Estimated by a model fitted to DFT

With surrogate HSE06, we obtain for a complex of Si on the N site and a Sn atom occupying a Si site in β-Si3N4 a neutral-state association energy of 1.7 eV.
With surrogate HSE06, we obtain for W on Hf's site next to interstitial Li in HfZrO4 (Pc) (an ordered alloy) a pair binding energy (W_Hf(-1) + Li_i(+1) → W_Hf–Li_i(0)) of 0.4 eV.
Calculations on a C atom occupying an In site next to a Co atom at an interstitial site in ZB InP with ML-estimated HSE06 yield a binding energy (positive if they attract) (C_In(-1) + Co_i(+1) → C_In–Co_i(0)) of 1.28 eV.
With surrogate HSE06, we obtain for the first-neighbour pair formed by a single Pt atom replacing Si and an interstitial N atom in silicon a binding energy (positive if they attract) (Pt_Si(-1) + N_i(0) → Pt_Si–N_i(-1)) of 1.62 eV.
Calculations on a Ti_Zn substitution beside N on the O site in InGaZnO4 (P2/m) (an ordered alloy) with estimated HSE06 yield a fixed-charge binding energy for N_O(+4) + Ti_Zn(+2) → N_O–Ti_Zn(+6) of -2.3 eV.
With ML-HSE06, we obtain for Si on Ga's site next to interstitial F in beta-Ga2O3 (C2/m) a fixed-charge binding energy for Si_Ga(+1) + F_i(-1) → Si_Ga–F_i(0) of 0.41 eV.
With ML-HSE06, we obtain for a palladium atom occupying a germanium site paired with a potassium atom at an interstitial site in zinc-blende SiGe (F-43m) (an ordered alloy) a binding energy of the neutral pair of 1.07 eV.
Calculations on the O interstitial and Se on the O sublattice on neighbouring sites in m-HfO2 with estimated HSE06 yield a pair binding energy (Se_O(0) + O_i(-2) → Se_O–O_i(-2)) of 0.53 eV.
Calculations on As substituting for Ga as a nearest neighbour of Ti occupying one Ga site in cubic GaAs with ML-predicted HSE06 yield a binding energy (positive if they attract) (As_Ga(+1) + Ti_Ga(0) → As_Ga–Ti_Ga(+1)) of 0.21 eV.
Calculations on a vacancy of Ga next to interstitial N in hexagonal GaN with ML-HSE06 yield an energy lowering upon pairing, v_Ga(-1) + N_i(+1) → v_Ga–N_i(0) of 4.23 eV.
Calculations on the Sn_Zr-Ni_i pair in monoclinic ZrO2 with surrogate HSE06 yield a pair binding energy at total charge -2 of 0.53 eV.
With ML-estimated HSE06, we obtain for the F_O-La_Ti pair in anatase TiO2 a charge-conserving binding energy for F_O(+1) + La_Ti(+1) → F_O–La_Ti(+2) of 0.09 eV.
With ML-predicted HSE06, we obtain for Bi replacing a Ge atom next to Se on the Ge site in germanium a complex binding energy for total charge +3 of -0.58 eV.
With ML-HSE06, we obtain for Sn on Si's site next to interstitial N in α-quartz SiO2 a neutral-state association energy of 0.37 eV.
Calculations on Ag in place of one Ga atom next to Na in place of one Ga atom in CuAu-type InGaAs2 (an ordered alloy) with ML-estimated HSE06 yield a fixed-charge binding energy (q = 0) of 0.36 eV.
With estimated HSE06, we obtain for Fe substituting for Al adjacent to a single Zr atom replacing Al in wurtzite AlN a complex binding energy, Fe_Al(-1) + Zr_Al(+1) → Fe_Al–Zr_Al(0) of 0.89 eV.